Estimates for ideal, clean interfaces

With estimated r²SCAN+rVV10, we obtain for R3m KNO3(11-20) on Fddd Sc2S3(001) a work of separation of 0.7 J/m².
With estimated r²SCAN+rVV10, we obtain for Ag(111) on PdAs2(111) a work of separation of 1.8 J/m².
Calculations on Mg2GeO4(110) on LiCoO2(10-14) with estimated r²SCAN+rVV10 yield a work of separation of 1.2 J/m².
Calculations on Al(100) on Mo2N(101) with estimated r²SCAN+rVV10 yield a work of separation of 4.4 J/m².
Calculations on Zr(0001) on Sb(01-15) with estimated r²SCAN+rVV10 yield a work of separation of 2.5 J/m².
Calculations on YbHg(111) on Ni2In3(01-11) with estimated r²SCAN+rVV10 yield a work of separation of 1.9 J/m².
Calculations on P4/mmm FeNi(001) on P63/mcm Hf5Ge3(0001) with estimated r²SCAN+rVV10 yield a work of separation of 3.6 J/m².
With estimated r²SCAN+rVV10, we obtain for Y2C(10-14) on HfO2(010) (Pbca) (remark: this method failed a lab check: work of separation) a work of separation of 2.8 J/m².